Within ML-HSE06, Ba₂GaO₃ (space group P1̄) is found to have an electronic polarizability αe of 14.1 Å³ per formula unit.
Mg₃Sc₂CrO₉ (space group P3̄m1) was studied in ML-r2SCAN+U and HSE06, where its electronic polarizability αe equals 21.7 Å³ per formula unit.